Task: estimate the ML-r²SCAN result for HgRu4Sc3 (space group Pmmm, orthorhombic).
Answer: energy of the lowest plasmon mode 11.5 eV

Task: estimate the ML-r²SCAN result for BiAg4Cu4 (space group R-3m, rhombohedral).
Answer: energy of the lowest plasmon mode 10.0 eV

Q: What does ML-r²SCAN give for Sr12Ti9C3N (space group F222)?
A: The energy of the lowest plasmon mode is 9.1 eV.

Q: What does ML-r²SCAN give for NiCe2CaSr (space group P4/mmm, tetragonal)?
A: The energy of the lowest plasmon mode is 9.7 eV.

Q: What does ML-r²SCAN give for Cu3MgNa2Ge4 (space group P-4m2, tetragonal)?
A: The energy of the lowest plasmon mode is 13.7 eV.

Task: estimate the ML-r²SCAN result for TaPt2Ba (space group Pnma, orthorhombic).
Answer: energy of the lowest plasmon mode 11.1 eV

Task: estimate the ML-r²SCAN result for Pt5Ni5Zr2 (space group C2/m, monoclinic).
Answer: energy of the lowest plasmon mode 16.1 eV

Task: estimate the ML-r²SCAN result for Ge3Ni2PtSn3 (space group P-62m, hexagonal).
Answer: energy of the lowest plasmon mode 16.2 eV

Task: estimate the ML-r²SCAN result for La2Ru7P6 (space group P-421m).
Answer: energy of the lowest plasmon mode 18.9 eV

Q: What does ML-r²SCAN give for LaSi15Ni3Rh2 (space group P-6, hexagonal)?
A: The energy of the lowest plasmon mode is 18.3 eV.

Q: What does ML-r²SCAN give for Al2ZnIn2 (space group Amm2)?
A: The energy of the lowest plasmon mode is 12.7 eV.

Task: estimate the ML-r²SCAN result for Ti12P7 (space group P-6, hexagonal).
Answer: energy of the lowest plasmon mode 20.0 eV

Q: What does ML-r²SCAN give for Ni6ZnS (space group R-3m)?
A: The energy of the lowest plasmon mode is 18.5 eV.

Task: estimate the ML-r²SCAN result for HgZnZr12OF (space group C2/m, monoclinic).
Answer: energy of the lowest plasmon mode 15.3 eV

Task: estimate the ML-r²SCAN+rVV10 result for SnLa2As4 (space group P-4m2, tetragonal).
Answer: energy of the lowest plasmon mode 14.9 eV

Task: estimate the ML-r²SCAN result for Ca2RhAg (space group Fm-3m).
Answer: energy of the lowest plasmon mode 9.5 eV